Estimated by a model fitted to DFT

Calculations on Hf diffusing interstitially in 3C-silicon carbide (q=+2) with ML-estimated r2SCAN yield a migration barrier of 1.97 eV.

Calculations on the N-Co pair (N_O–Co_i) in monoclinic hafnium oxide with ML-estimated HSE06 yield a complex binding energy for N_O (q = -1) + Co_i (q = 0) → (N_O-Co_i) (q = -1) (energy cost of separating the pair) of 0.25 eV.

With ML-estimated HSE06, we obtain for the N-Re pair (N_O–Re_Ga) in β-gallium oxide (No. 12) a complex binding energy for neutral defects (energy cost of separating the pair) of 1.89 eV.

Calculations on the W-Co pair (W_Ga–Co_i) in alpha-gallium nitride with ML-estimated HSE06 (remark: shallow levels aren't counted) yield a charge-state transition level (+3/+4) referenced to the VBM of 0.75 eV.

With ML-r2SCAN, we obtain for diffusion of Al-site Zn via Al vacancies in corundum alumina (q=-3) a migration barrier of 2.41 eV.